Surrogate-model predictions

* ZrSiO4 [I41/amd], Ca_Si-I_O pair: ML-predicted HSE06 binding energy at E_F = mid-gap 1.72 eV
* zinc-blende CdTe, Na at an interstitial site directly beside the Ni_i defect: ML-predicted HSE06 (remark: shallow levels aren't counted) transition level for +2/+1 relative to the VBM 0.2 eV
* 4H-SiC, Sb on Si's site next to Y on C's site: estimated HSE06 (remark: shallow levels aren't counted) +3/+2 transition level relative to the CBM (downward) 2.91 eV
* sinoite (Si2N2O), nearest-neighbour configuration of the Zr_Si substitutional defect and the S_N substitutional defect: ML-predicted HSE06 pair binding energy (S_N(-1) + Zr_Si(0) → S_N–Zr_Si(-1)) 1.05 eV
* cuprite Cu2O, interstitially diffusing Pt carrying total charge 0: ML-r2SCAN long-range migration barrier 0.83 eV
* bromellite (BeO), nearest-neighbor pair of Cd at a Be site and C substituting for O: ML-estimated HSE06 (remark: shallow levels aren't counted) distance of the +3/+2 level below the conduction band 8.27 eV
* zinc-blende InP, Cl_P-K_i pair: estimated HSE06 Fermi-level-dependent binding energy at the conduction band's bottom 0.15 eV
* rutile SnO2 [P42/mnm], first-neighbour pair formed by substitutional Ga on the Sn site and a single Sr atom replacing Sn: ML-HSE06 (remark: shallow levels aren't counted) position of the -1/-2 level above the VBM 1.53 eV
* hexagonal GaN, Se_N-V_Ga complex: estimated HSE06 energy released by the reaction Se_N(+1) + v_Ga(-2) → Se_N–v_Ga(-1) 2.91 eV
* monoclinic ZrO2, nearest-neighbor pair of a Mn interstitial and a Cl_i interstitial: estimated HSE06 fixed-charge binding energy for Cl_i(-1) + Mn_i(0) → Cl_i–Mn_i(-1) 0.44 eV
* α-quartz SiO2, Fe on Si's site next to Hf on Si's site: ML-estimated HSE06 (remark: shallow levels aren't counted) ε(+1/0) referenced to the valence band edge 0.96 eV
* HfZrO4 [Pc], Re on Hf's site next to Zn on Hf's site, an ordered alloy: ML-HSE06 reaction energy gain for Re_Hf(+3) + Zn_Hf(-1) → Re_Hf–Zn_Hf(+2) 0.86 eV
* CaF2 [Fm-3m], substitutional As on the F sublattice diffusing with a F vacancy [+1], fluorite-type: ML-predicted HSE06 long-range migration barrier 2.09 eV
* β-Ga2O3, Si-on-O substitution directly beside Ca on the Ga sublattice: ML-predicted HSE06 binding energy of the 0 complex 0.82 eV
* hexagonal La2O3, Re_La-Ti_La pair: ML-predicted HSE06 (remark: shallow levels aren't counted) E(+4/+3) − E_VBM 1.69 eV
* bixbyite In2O3 [Ia-3], complex of a rhenium atom occupying an indium site and a V_O vacancy: ML-HSE06 binding energy (Fermi level at the conduction band's bottom) 0.52 eV
* Ge-I, nearest-neighbour configuration of an extra Li atom between lattice sites and one Sb atom in place of a host Ge atom: surrogate HSE06 (remark: shallow levels aren't counted) transition level below conduction band (+2/0) 0.11 eV
* diamond cubic Si [Fd-3m], Li_i-Si_i pair: ML-predicted HSE06 binding energy (positive if they attract) (Fermi level at the conduction band's bottom) 1.42 eV
* CuAu-type InGaAs2, Mn on the Ga sublattice with Ba on the In sublattice as its nearest neighbour, an ordered alloy: ML-estimated HSE06 equilibrium binding energy at mid-gap -0.07 eV
* zircon-type hafnium silicate, complex formed by a P dopant on a Si site and a vanadium interstitial: estimated HSE06 (remark: shallow levels aren't counted) (+/0) charge transition level above the VBM 4.88 eV
* monoclinic HfO2, nearest-neighbour configuration of the Fe_Hf substitutional defect and substitutional Ba on the Hf site: ML-HSE06 binding energy (positive if they attract) (Ba_Hf(0) + Fe_Hf(+1) → Ba_Hf–Fe_Hf(+1)) 1 eV
* ZnTe [F-43m], vacancy-mediated magnesium diffusion, zinc-blende, on Zn's site, paired with a vacancy of Zn, charge -2: surrogate r2SCAN kinetic barrier to long-range diffusion 1.28 eV
* zinc-blende ZnSe [F-43m], K_Zn-Cr_i complex: surrogate HSE06 binding energy of the complex formed via K_Zn(-1) + Cr_i(+2) → K_Zn–Cr_i(+1) 1.09 eV
* tetragonal STO, W on the Sr site next to vanadium at an interstitial site: estimated DFT-HSE06 pair binding energy for (W_Sr–vanadium_i)• from W_Sr• + vanadium_i× (energy released on pairing) 1.19 eV
* diamond, As substituting for C next to F replacing a C atom: surrogate HSE06 binding energy of the pair in charge state -2 5.88 eV
* molybdenite (MoS2) [P63/mmc], nearest-neighbor pair of the sulfur vacancy and scandium substituting for molybdenum: estimated HSE06 (remark: shallow levels aren't counted) distance of the 0/-1 level below the conduction band 1.37 eV
* anatase TiO2 [I41/amd], Al occupying one Ti site in the first coordination shell of Se on the O sublattice: estimated HSE06 neutral binding energy 1.38 eV
* bulk hexagonal BN, Sr_B-Ta_B pair: surrogate HSE06 (remark: shallow levels aren't counted) 0/-1 thermodynamic level (from VBM) 3.97 eV
* wurtzite AlN, complex of a single C atom replacing N and Na at a site normally held by Al at nearest-neighbour separation: surrogate HSE06 energy released by the reaction C_N(+1) + Na_Al(+1) → C_N–Na_Al(+2) 3.8 eV
* cubic Sc2O3 [Ia-3], As_Sc-F_O complex: ML-estimated HSE06 binding energy (positive if they attract) (As_Sc(+2) + F_O(+1) → As_Sc–F_O(+3)) -0.16 eV
* α-Al2O3, N_O-W_Al complex: surrogate HSE06 association energy for N_O(+1) + W_Al(+3) → N_O–W_Al(+4) -0.67 eV
* zinc-blende GaSb, interstitial Pt atoms in charge state 0: surrogate r2SCAN migration barrier 0.48 eV